These calculated values have been blurred a little, so none is exact.

For Bi on a lattice site adjacent to B on a lattice site in α-germanium, the binding energy (positive if they attract) (B_Ge(-1) + Bi_Ge(+1) → B_Ge–Bi_Ge(0)) expected from approximate HSE06 is -0.09 eV.
For a Si-on-Al substitution adjacent to a Ga-on-Al substitution in sapphire (alumina), the binding energy (positive if they attract) (Ga_Al(0) + Si_Al(-1) → Ga_Al–Si_Al(-1)) at the approximate r²SCAN level of theory is -0.06 eV.
The approximate r²SCAN functional places the binding energy (positive if they attract) (C_Si(0) + P_Ge(+1) → C_Si–P_Ge(+1)) for a P-on-Ge substitution adjacent to a C-on-Si substitution in zinc-blende SiGe (alloy in an ordered configuration) (remark: C_Si–P_Ge(+1) can rearrange into a lower defect; C_Si(0) can rearrange into a lower defect) at -0.33 eV.
For F on O's site next to Li on Ga's site in beta-Ga2O3 (C2/m), approximate r²SCAN gives the binding energy (positive if they attract) (F_O(+1) + Li_Ga(-2) → F_O–Li_Ga(-1)) as 1.57 eV.
As for a Nb-on-Zr substitution adjacent to a La-on-Zr substitution in monoclinic zirconia (remark: the host may rearrange around La_Zr–Nb_Zr(+2); the host may rearrange around La_Zr(+1)), the binding energy (positive if they attract) (La_Zr(+1) + Nb_Zr(+1) → La_Zr–Nb_Zr(+2)) with approximate r²SCAN comes out at -0.26 eV.
Our approximate HSE06 estimate of the binding energy (positive if they attract) (Al_Zn(+1) + Li_Zn(-1) → Al_Zn–Li_Zn(0)) for Al on Zn's site next to Li on Zn's site in wurtzite ZnO (P63mc) (remark: Li_Zn probably holds its hole too weakly here) is about 0.68 eV.
In the case of a Ge-on-Zr substitution adjacent to a Ga-on-Zr substitution in monoclinic zirconia (No. 14), the binding energy (positive if they attract) (Ga_Zr(-1) + Ge_Zr(-2) → Ga_Zr–Ge_Zr(-3)) from approximate PBE0 is 0.33 eV.
For the binding energy (positive if they attract) (Fermi level at the conduction band's bottom) of interstitial N adjacent to a Sc-on-Ga substitution in wurtzite gallium nitride (No. 186), approximate HSE06 yields 0.73 eV.
As for an O-on-C substitution adjacent to a C-on-Si antisite in 4H-silicon carbide, the binding energy (positive if they attract) (Fermi level at the conduction band's bottom) with approximate HSE06 comes out at about 2.34 eV.
Property: binding energy (positive if they attract) (Al_Mg(+1) + N_O(+1) → Al_Mg–N_O(+2)); system: a N-on-O substitution adjacent to an Al-on-Mg substitution in cubic magnesium oxide (MgO) (No. 225); approximate r²SCAN value: about -0.17 eV.
For a Ti-on-Si substitution adjacent to a Si-on-N antisite in beta-silicon nitride (remark: some electrons of Si_N–Ti_Si(-3) may be the host's own), approximate PBE0 gives the binding energy (positive if they attract) (Si_N(-1) + Ti_Si(-2) → Si_N–Ti_Si(-3)) as about 0.0 eV.
Result for As on Ga's site next to Se on As's site in zinc-blende GaAs (F-43m), approximate r²SCAN level, binding energy (positive if they attract) (As_Ga(0) + Se_As(+1) → As_Ga–Se_As(+1)): about 0.5 eV.
The approximate PBE0 binding energy (positive if they attract) (Cl_O(0) + F_i(-1) → Cl_O–F_i(-1)) for F at an interstitial site adjacent to a Cl-on-O substitution in baddeleyite (zirconia) (remark: F_i can rearrange into a lower defect) is about 0.83 eV.
The entry for an O vacancy defect adjacent to a Zr-on-Sc substitution in bixbyite scandium oxide records the approximate r²SCAN binding energy (positive if they attract) (Zr_Sc(+1) + v_O(+2) → Zr_Sc–v_O(+3)) as -0.7 eV.
Checked the approximate HSE06 binding energy (positive if they attract) (Fermi level at mid-gap) for Li at an interstitial site adjacent to a C-on-O substitution in α-quartz silica and got about 0.3 eV.
